Rough figures, taken from calculations and perturbed at random.

For a MoxW1−xTe2 (x = 0.75)/InSe van der Waals heterostructure (remark: this method failed a lab check: barrier for holes), the hole barrier from the lower sheet into the upper expected from approximate r²SCAN+rVV10 with HSE06 band edges is about -0.9 eV.
Approximate r²SCAN+rVV10 with HSE06 band edges | a PtSeS/In2Se3-tet van der Waals heterostructure (remark: this method failed a lab check: barrier for holes) | hole barrier from the lower sheet into the upper | 1.4 eV
Approximate r²SCAN+rVV10 with HSE06 band edges puts the hole barrier from the lower sheet into the upper for a PtSTe/HfSe2 van der Waals heterostructure (remark: this method failed a lab check: barrier for holes) at about -0.68 eV.
Result for a MoTe2/GeSe van der Waals heterostructure (remark: this method failed a lab check: barrier for holes), approximate r²SCAN+rVV10 with HSE06 band edges level, hole barrier from the lower sheet into the upper: 0.1 eV.
Turning to a LaOCl/PbI2 van der Waals heterostructure (remark: this method failed a lab check: barrier for holes), the approximate r²SCAN+rVV10 with HSE06 band edges hole barrier from the lower sheet into the upper amounts to about 1.54 eV.
The hole barrier from the lower sheet into the upper that approximate r²SCAN+rVV10 with HSE06 band edges assigns to a GaSe/MoTeS van der Waals heterostructure (remark: this method failed a lab check: barrier for holes) is about 0.31 eV.
For a BiOBr/BiTeCl van der Waals heterostructure (remark: this method failed a lab check: barrier for holes), the hole barrier from the lower sheet into the upper expected from approximate r²SCAN+rVV10 with HSE06 band edges is 0.8 eV.
The predicted hole barrier from the lower sheet into the upper for SnS on arsenene (remark: this method failed a lab check: barrier for holes), using approximate r²SCAN+rVV10 with HSE06 band edges, is about -0.70 eV.
The hole barrier from the lower sheet into the upper that approximate r²SCAN+rVV10 with HSE06 band edges assigns to InOBr on WSe2 (remark: this method failed a lab check: barrier for holes) is about 2.2 eV.
Based on approximate r²SCAN+rVV10 with HSE06 band edges, the hole barrier from the lower sheet into the upper for a MoS2/PdSe2 van der Waals heterostructure (remark: this method failed a lab check: barrier for holes) is estimated at 0.10 eV.
In the case of a WTe2/WTeS van der Waals heterostructure (remark: this method failed a lab check: barrier for holes), the hole barrier from the lower sheet into the upper from approximate r²SCAN+rVV10 with HSE06 band edges is about -1.44 eV.
